Estimates, from a fitted model

Columns: ML-estimated volume per atom [Å³]; ML-estimated formation enthalpy [eV atom⁻¹]; ML-estimated characteristic Debye temperature [K]; ML-estimated bulk modulus B [GPa]
RbB10 9.8 -0.10 928 150
CdLaBO4 13.0 -2.79 364 120
CaGa2H12C2O14 9.0 -1.49 419 43
CsAgSbSe3 32 -0.55 135 17
Na12Pd21S2O 16.7 -0.36 261 90
BaBe2In2O6 12.3 -2.51 417 120
Na3Bi2B3O9 12.7 -2.09 329 50
P21/m BaEr6Si7O24 13.0 -3.57 458 130
Zr0.76Ti0.24O2 11.2 -3.64 563 170
KNaZr2H11 10.9 -0.34 428 32
Ca(AlH)2 15.2 -0.29 521 43
KCo2C4Ru2Cl2O24 16.1 -0.99 265 23
Na2Al2H11O5F9 9.0 -2.20 474 38
ClCd2Al 23 -0.47 201 40
Na2Sr3Si3S10 24 -1.56 286 35
Rb4Zn3F10 15.2 -2.88 348 61
Sr2HoPdO6 (R-3, rhombohedral) 13.4 -2.56 421 140
KTbP4O12 13.5 -2.79 419 50
BiSeIO3 19.5 -0.96 189 40
Cs2PbF6 20 -2.57 138 16
P21/m Sr2Sc2Ge4O13 13.3 -2.77 451 110
ordered BeTe0.25Se1.75 20 -0.59 279 47
Au3Br8 30 -0.16 109 13
H2Pb4CBr6O4 21 -1.09 144 26
MnSi0.13Ge0.87N2 11.9 -0.47 558 170
Sc2O2(TeN2) 14.8 -2.03 366 90
Rb4Si5Sb8Te24 35 -0.31 142 19
FePdSb4 22 -0.21 272 100
Eu6WO12 14.0 -3.30 373 150
Al17Br10 (P-4c2, tetragonal) 24 -0.66 249 26
Ta2CuO6 11.4 -2.59 435 200
Zr0.96Hf0.04Se2 25 -1.51 218 36